Estimated by a model fitted to DFT

Q: What does surrogate r2SCAN+rVV10 give for P21/c As2S3(010) deposited on Fm-3m GeTe(111)?
A: The work of separation is 0.3 J/m².

Task: estimate the surrogate r2SCAN+rVV10 result for P63/mcm Zr5Al3C(0001) on P-3m1 BaMg2Bi2(0001) (remark: this method failed a lab check: work of separation).
Answer: work of separation 2.4 J/m²

Task: estimate the surrogate r2SCAN+rVV10 result for Pm-3m TmIn3(111) deposited on Pnma NiGe(011).
Answer: work of separation 2 J/m²

Q: What does surrogate r2SCAN+rVV10 give for I4/mcm CuAl2(101) deposited on P63/mmc MnAs(10-10)?
A: The work of separation is 1.6 J/m².

Q: What does surrogate r2SCAN+rVV10 give for Fd-3m LaRh2(100) deposited on Fm-3m Pd(100)?
A: The work of separation is 3.9 J/m².

Q: What does surrogate r2SCAN+rVV10 give for P4/mmm MnIr(112) deposited on I4/mmm Y2BiO2(101)?
A: The work of separation is 1.8 J/m².

Task: estimate the surrogate r2SCAN+rVV10 result for Fm-3m LaH2(111) deposited on Pbcn W2C(010).
Answer: work of separation 3.2 J/m²

Task: estimate the surrogate r2SCAN+rVV10 result for Ibam Ba2ZnSb2(010) on I-42m Zr3GeO8(001).
Answer: work of separation 0.8 J/m²

Q: What does surrogate r2SCAN+rVV10 give for Pa-3 PdSb2(111) deposited on F-43m AgI(111)B (remark: this method failed a lab check: work of separation)?
A: The work of separation is 1.2 J/m².

Q: What does surrogate r2SCAN+rVV10 give for Pt(001)/TiSi-terminated Ti5Si3(0001) (remark: this method has passed no lab check, and failed one on pairs that react)?
A: The work of separation is 5 J/m².

Q: What does surrogate r2SCAN+rVV10 give for Fm-3m Li2Te(111) on R-3m Bi2Se3(0001)?
A: The work of separation is 0.3 J/m².

Q: What does surrogate r2SCAN+rVV10 give for Fm-3m Ag(100) deposited on P63/mmc PtSb(10-10)?
A: The work of separation is 1.4 J/m².

Q: What does surrogate r2SCAN+rVV10 give for P4/mmm NbIr(101) deposited on Fm-3m PbSe(110) (remark: this method failed a lab check: work of separation)?
A: The work of separation is 1.8 J/m².

Task: estimate the surrogate r2SCAN+rVV10 result for Pnnm RuSb2(010) deposited on P-3m1 SnSe2(0001).
Answer: work of separation 0.4 J/m²

Q: What does surrogate r2SCAN+rVV10 give for Fm-3m Cs2ZrCl6(110) deposited on Fm-3m CdF2(110)?
A: The work of separation is 0.3 J/m².

Q: What does surrogate r2SCAN+rVV10 give for Fm-3m SrO(100) on Cmcm MgTi2O5(110)?
A: The work of separation is 1 J/m².